Approximate values from a learned model for materials that may not exist (not calculations):

[ML-r²SCAN+U] MnHfV2O6 (space group P1): longitudinal sound speed = 6.68 km/s